Surrogate-model predictions

Formula & Symmetry & Case & Theory & Result \\
\hline
ZrSiO$_{4}$ (zirconium(IV) silicate) & I4$_{1}$/amd, No. 141 & nickel at the zirconium position neighboring phosphorus at the zirconium position (NiZr–PZr) & ML-predicted HSE06 & E$_{b}$ (energy cost of separating the pair) for Ni$_{\mathrm{Zr}}^{0}$ + P$_{\mathrm{Zr}}^{+1}$ → (Ni$_{\mathrm{Zr}}$–P$_{\mathrm{Zr}}$)$^{+1}$ 0.43 eV \\
beta-Ga2O3 & C2/m & vacancy of Ga next to interstitial C & ML-predicted HSE06 & E$_{b}$ (energy cost of separating the pair) for neutral defects 6.97 eV \\
monoclinic hafnium dioxide & P2$_{1}$/c, No. 14 & bromine at the oxygen position neighboring zirconium at the hafnium position (BrO–ZrHf) & ML-estimated HSE06 & E$_{b}$ (energy cost of separating the pair) for Fermi level at the host's own trapped hole's level 0.06 eV \\
zinc-blende GaP & F-43m & As on Ga's site next to La on Ga's site & surrogate HSE06 & E$_{b}$ (energy cost of separating the pair) for neutral defects 0.34 eV \\
2H-WSe2 & P63/mmc & Cl on Se's site next to Mg on W's site & ML-predicted HSE06 & E$_{b}$ (energy cost of separating the pair) for E$_{F}$ at midgap 1.72 eV \\
alpha-Al2O3 & R-3c & Zn on Al's site next to interstitial Ni & estimated HSE06 & E$_{b}$ (energy cost of separating the pair) for E$_{F}$ at midgap 0.76 eV \\
zinc-blende indium monophosphide & - & oxygen at the phosphorus position neighboring zirconium at the indium position (OP–ZrIn) & estimated HSE06 & E$_{b}$ (energy cost of separating the pair) for O$_{\mathrm{P}}^{0}$ + Zr$_{\mathrm{In}}^{+1}$ + e⁻ → (O$_{\mathrm{P}}$–Zr$_{\mathrm{In}}$)$^{0}$ 0.65 eV \\
diamond (carbon) & - & calcium at a substitutional site neighboring hydrogen in an interstitial position (Ca$_{\mathrm{C}}$–H$_{\mathrm{i}}$) & surrogate HSE06 & E$_{b}$ (energy cost of separating the pair) for Ca$_{\mathrm{C}}^{+1}$ + H$_{\mathrm{i}}^{+1}$ → (Ca$_{\mathrm{C}}$–H$_{\mathrm{i}}$)$^{+2}$ 2.18 eV \\
wurtzite ZnO & P63mc & Zr on Zn's site next to interstitial Zn & ML-HSE06 & E$_{b}$ (energy cost of separating the pair) for Zr$_{\mathrm{Zn}}^{+2}$ + Zn$_{\mathrm{i}}^{+2}$ + 2 e⁻ → (Zr$_{\mathrm{Zn}}$–Zn$_{\mathrm{i}}$)$^{+2}$ -0.63 eV \\
β-trisilicon tetranitride & - & sulfur at the nitrogen position neighboring a silicon-on-nitrogen antisite defect (SN–SiN) & surrogate HSE06 & E$_{b}$ (energy cost of separating the pair) for S$_{\mathrm{N}}^{-1}$ + Si$_{\mathrm{N}}^{-1}$ → (S$_{\mathrm{N}}$–Si$_{\mathrm{N}}$)$^{-2}$ 0.3 eV \\
2H-molybdenum(IV) sulfide & P6$_{3}$/mmc, No. 194 & tellurium at the sulfur position neighboring chromium in an interstitial position (Te$_{\mathrm{S}}$–Cr$_{\mathrm{i}}$) & surrogate HSE06 & E$_{b}$ (energy cost of separating the pair) for Te$_{\mathrm{S}}^{0}$ + Cr$_{\mathrm{i}}^{+2}$ → (Te$_{\mathrm{S}}$–Cr$_{\mathrm{i}}$)$^{+2}$ 0.02 eV \\
Cu2O & Pn-3m & N on O's site next to Ta on Cu's site & surrogate HSE06 & E$_{b}$ (energy cost of separating the pair) for N$_{\mathrm{O}}^{-1}$ + Ta$_{\mathrm{Cu}}^{+1}$ → (N$_{\mathrm{O}}$–Ta$_{\mathrm{Cu}}$)$^{0}$ 1.01 eV \\